Formula; Method; Remark; Work of separation W_sep [J/m2]
tetragonal BaTiO₃(100) with a PdCoO₂(011̄2) overlayer; ML-r²SCAN+rVV10; this method failed a lab check; 1.57
ZnGa₂Se₄(001) with a CaS(100) overlayer, fit 3; ML-r²SCAN+rVV10; this method failed a lab check; 0.91